MoCu₂O₅ (space group No. 88) was studied in ML-r2SCANh, where its maximum local magnetic moment equals 0.68 μ_B.